rhombohedral NiTe$_{2}$Pt$_{2}$Se$_{3}$ (No. 160); ML-r2SCAN+rVV10; states at Fermi level 0.26 per eV per atom
tetragonal SrOAu$_{2}$Zn (No. 119); ML-DFT-r2SCAN; Debye temperature 176 K
monoclinic barium zirconium molybdenum oxide (Ba$_{2}$ZrMoO$_{6}$) (No. 12); ML-r2SCAN+U shifted to the HSE06 gap; refractive index at long wavelengths 2.3
GdMoGe (Amm2); ML-DFT-r2SCAN; cohesive energy 5.0 eV/atom
orthorhombic actinium bismuth sulfide (Ac$_{4}$Bi$_{2}$S$_{9}$) (No. 62); ML-r2SCAN+rVV10; electron density of states mass 1.0 m_e
melt-quenched amorphous Sn$_{20}$Mg$_{20}$O$_{60}$; ML-r2SCAN+rVV10 (remark: a learned potential made the glass); mean bond length 2.05 Å
triclinic cesium aluminum gallium arsenide (Cs$_{6}$AlGaAs$_{4}$) (No. 2); ML-r2SCAN+rVV10; estimated band gap with spin-orbit coupling 1.1 eV
tetragonal La$_{2}$CrCu$_{3}$Sn$_{4}$ intermetallic (No. 115); ML-DFT-r2SCAN; interband ε2 (0.5 eV) 42
tetragonal K$_{6}$Sn$_{3}$Hg$_{3}$S$_{8}$O$_{4}$ (No. 121), (001) surface plane, from the bulk band edges; ML-DFT-HSE06; electron affinity 2.5 eV
Fm-3m CaO (100)/Fm-3m NaCl (100); ML-r2SCAN+rVV10 with HSE06 band edges; conduction offset (film less substrate) 0.5 eV
NiZn6Ga (P4/mmm); ML-DFT-r2SCAN; largest spin moment within a sphere 0.4 μB
monoclinic Ba$_{6}$As$_{2}$O (No. 14); ML-r2SCAN+rVV10; volume 37 Å³/atom
cubic lead beryllium scandium oxide (Pb$_{4}$Be$_{3}$ScO$_{9}$) (No. 223), T = 300 K; ML-DFT-r2SCAN; median free path (heat carriers) 7 nm
monoclinic calcium copper antimonide (Ca$_{2}$CuSb$_{2}$) (No. 12); ML-r2SCAN+rVV10; universal anisotropy index 0.8
orthorhombic actinium hafnium sulfide (Ac$_{2}$HfS$_{5}$) (No. 62); ML-DD-r2SCANH; excess of the least direct gap over the band gap by DD-r2SCANH 0.00 eV
monoclinic ordered CaBr$_{1.5}$I$_{0.5}$ (No. 12); ML-DFT-r2SCAN; r2SCAN gap without the coupling 4.6 eV